Estimated by a model fitted to DFT

4H-SiC, nearest-neighbor Zr_C–F_Si pair / surrogate DFT-HSE06 (remark: shallow levels aren't counted) / triple donor level (2+/3+) above Ev 0.5 eV
zinc-blende BAs (F-43m), interstitial Br (Brᵢ) diffusion, q=-1 / estimated DFT-HSE06 / migration barrier 1.49 eV
Al2O3 (R-3c), Sn migration by the interstitial mechanism, corundum, charge +2 / estimated DFT-r2SCAN / migration barrier 2.51 eV
bixbyite In₂O₃, nearest-neighbor Hᵢ–Cd_In pair / ML-DFT-HSE06 / binding energy Eb (Cd_In⁻ + Hᵢ⁺ ⇌ (Cd_In-Hᵢ)⁰, isolated defects minus complex) 0.73 eV
wurtzite GaN (P63mc), Cd on Ga's site next to Ti on Ga's site / estimated DFT-HSE06 (remark: shallow levels aren't counted) / donor level (0/+) above Ev 0.06 eV
β-Si₃N₄, nearest-neighbor Mg_Si–Cd_Si pair / ML-DFT-HSE06 (remark: shallow levels aren't counted) / acceptor level (−/0) above Ev 0.95 eV
Si2N2O (Cmc21), Ba on Si's site next to Se on N's site / ML-estimated DFT-HSE06 (remark: shallow levels aren't counted) / donor level (0/+) below Ec 4.93 eV
ferroelectric orthorhombic HfO₂, nearest-neighbor Zr_Hf–W_Hf pair / surrogate DFT-HSE06 / binding energy Eb (W_Hf³⁻ + Zr_Hf⁰ ⇌ (W_Hf-Zr_Hf)³⁻, isolated defects minus complex) 0.14 eV